Properties predicted by machine learning for possibly hypothetical materials (not calculations)

P21/m Bi2In4S9(001) on R-3m BaSiF6(11-20) | ML-r²SCAN+rVV10 with HSE06 band edges | valence band offset ΔEv (positive if lower in BaSiF6) 4.44 eV
SrYMnNbO6 (Pc) | ML-r²SCAN+U (remark: without LO-TO splitting) | ω_max(Γ) 745 cm^-1
amorphous Ge0.47Sb0.19Te0.18Se0.16 | ML-r²SCAN with HSE06's shift (remark: a learned potential made the glass; this method failed a lab check) | estimated Tauc gap 0.37 eV
Mg2Lu3RhSe8 (R-3m) | ML-r²SCAN+U | bulk modulus K 62 GPa
6H-Ba4Ta2O9 (P63/m) | ML-r2SCAN | hole eff. mass 7.2 mₑ
MgHf/amorphous SiO2 gate stack | ML-r2SCAN (remark: a learned potential made the glass) | work of separation W_sep without relaxation 1.45 J m⁻²
Ti9SnO20 (C2/m), (010) surface | ML-r2SCAN | surface formation energy 0.86 J m⁻²
LiIn3As2Se2 (P-4m2) | ML-r²SCAN and r²SCAN+rVV10 | optical dielectric constant 8.3